Surrogate-model predictions

R-3m Bi(01-12) on P63/mmc Zr(0001) by ML-predicted r²SCAN+rVV10 -> work of separation 2.68 J/m²
K(110) bonded to ZnF2(100) by ML-predicted r²SCAN+rVV10 (remark: this method has passed no lab check, and failed one on pairs that react) -> work of separation 0.8 J/m²
Pmc21 AlInN2(100) [wurtzite (11-20)] with an I4/m Zr5Te4(100) overlayer by ML-predicted r²SCAN+rVV10 (remark: this method failed a lab check: work of separation) -> work of separation 0.69 J/m²
Pm-3m TbMg(110) with a Fm-3m LaSe(100) overlayer by ML-predicted r²SCAN+rVV10 -> work of separation 1.04 J/m²
Fm-3m NbN(100) on Pnma Sr2Ge(100) by ML-predicted r²SCAN+rVV10 (remark: this method failed a lab check: work of separation) -> work of separation 0.79 J/m²
Fd-3m Bi2Ir2O7(100) with a Pm-3n V3Sn(100) overlayer by ML-predicted r²SCAN+rVV10 -> work of separation 4.67 J/m²
P6/mmm ThIr5(11-21) on P4/mmm FePt(100) by ML-predicted r²SCAN+rVV10 -> work of separation 4.82 J/m²
Fm-3m Ag(110) on R-3m NaScO2(10-11) by ML-predicted r²SCAN+rVV10 (remark: this method failed a lab check: work of separation) -> work of separation 0.82 J/m²
P-6m2 MoC(11-20) on Im-3m Li(100) by ML-predicted r²SCAN+rVV10 -> work of separation 2.48 J/m²
P-421m BaS3(100) with a P-3m1 CaZn2As2(0001) overlayer by ML-predicted r²SCAN+rVV10 -> work of separation 0.67 J/m²
TiN(001) bonded to ZrO2-ended BaZrO3(001) by ML-predicted r²SCAN+rVV10 (remark: this method failed a lab check: a work of adhesion's change between two substrates) -> work of separation 1.01 J/m²
Pm-3m SrHg(100) with a P6/mmm TiB2(10-11) overlayer by ML-predicted r²SCAN+rVV10 -> work of separation 1.99 J/m²